crystal, method, remark, "conduction band offset (CBO, barrier for electrons) [eV]"
Sn₀.₈Al₀.₂O₁.₉ on a 1L-WS₂ substrate, ML-r²SCAN with hybrid band edges, a learned potential made the glass; this method failed a lab check, -1.48
Ta₀.₆Ti₀.₄O₂.₃ on a 4H-SiC substrate, ML-r²SCAN with hybrid band edges, a learned potential made the glass; this method failed a lab check, 0.04
Al₀.₇Si₀.₃O₁.₆₅ on an InGaSb₂ substrate, ML-r²SCAN with hybrid band edges, a learned potential made the glass; this method failed a lab check, 3.61
amorphous P2Si2O9 on Si, ML-r²SCAN with hybrid band edges, a learned potential made the glass; this method failed a lab check, 3.51